# Estimates from a network trained on simulations for possibly hypothetical materials (not calculations)

We ran ML-r2SCAN and HSE06 on YCuGe4AsO12 [P-1] and found that its static k value is 10. We ran ML-DFT-r2SCAN on the LiCu3ZnTaO6(100) surface [C2] and found that its IP is 4.8 eV. When a neutral lead vacancy (V_Pb) in Pb2Ac2O7 [P21] (Pb-rich chemical potentials) is calculated with ML-DFT-r2SCAN, the formation enthalpy is 6.1 eV. We ran ML-r2SCAN+rVV10 on the Ti (10-11)/1L ZrSe2 contact and found that its work of adhesion W_adh for rigid separation is 2.8 J/m2.